Estimates from a network trained on simulations for known or invented materials.

With ML-r2SCAN+rVV10, we obtain for Cmc21 Bi2SiO5(100) on Pm-3m K3AuO(110), fit 2 (remark: this method failed a lab check) a work of separation (WoS) of 1.05 J m-2.